At the ML-r²SCAN+rVV10 level, La4Am4Si5As5Se2 (space group Cmmm) shows a bulk resistivity × electron mean free path of 53 ×10⁻¹⁶ Ω m².
According to ML-DFT-r2SCAN, La₆Ni₂Ga intermetallic (space group Immm) has a bulk resistivity × electron mean free path of 31 ×10⁻¹⁶ Ω m².
At the ML-DFT-r2SCAN level, Ta4Cr2Mn3 (space group P-3m1) shows a bulk resistivity × electron mean free path of 21 ×10⁻¹⁶ Ω m².
At the ML-r²SCAN+rVV10 level, La₆Te₃P₂Se (space group C2/m) shows a bulk resistivity × electron mean free path of 33 ×10⁻¹⁶ Ω m².
According to ML-DFT-r2SCAN, sodium copper antimonide (NaCu₃Sb₂) (space group C2/m) has a bulk resistivity × electron mean free path of 25 ×10⁻¹⁶ Ω m².
At the ML-DFT-r2SCAN level, HfNbPd₄Al₂ intermetallic (space group P6̄m2) shows a bulk resistivity × electron mean free path of 15 ×10⁻¹⁶ Ω m².
According to ML-DFT-r2SCAN, Sr3LaSi6Pt2 (space group Imm2) has a bulk resistivity × electron mean free path of 30 ×10⁻¹⁶ Ω m².
At the ML-DFT-r2SCAN level, Hf₆GeBi₂ (space group P6̄2m) shows a bulk resistivity × electron mean free path of 47 ×10⁻¹⁶ Ω m².
According to ML-DFT-r2SCAN, V3Co4Ga (space group P4/mmm) has a bulk resistivity × electron mean free path of 22 ×10⁻¹⁶ Ω m².
At the ML-DFT-r2SCAN level, Li₆Ir₂Zn intermetallic (space group P3̄m1) shows a bulk resistivity × electron mean free path of 17 ×10⁻¹⁶ Ω m².
According to ML-DFT-r2SCAN, Ba4Bi3YO12 (space group Im-3m) has a bulk resistivity × electron mean free path of 49 ×10⁻¹⁶ Ω m².
According to ML-DFT-r2SCAN, Sc₃Pd₂CuAl₃ intermetallic (space group P6̄2m) has a bulk resistivity × electron mean free path of 15 ×10⁻¹⁶ Ω m².